| formula | space group | case | method | result |
|---|---|---|---|---|
| cubic CaS(100) grown on tetragonal CuGaS2(101) | - | - | ML-r²SCAN+rVV10 with HSE06 band edges | valence band offset of CaS with respect to CuGaS2 -0.69 eV |
| Fe(110)/BiOCl(001) (matlockite type) | - | - | ML-r²SCAN+rVV10 with HSE06 band edges | n-type SBH -0.15 eV |
| Sc4Nb4TeO16 | P-1, No. 2 | - | ML-r2SCAN | modulus of rigidity 65 GPa |
| SrSiS3 | Cmcm, No. 63 | temperature: 300 K | ML-r2SCAN | isotopically pure κ_ph 1.99 W/(m K) |